{"formula": "Al11ZrY", "sg": "C2/m, No. 12", "xc": "ML-r²SCAN", "ΔE_f [eV/atom]": -0.24}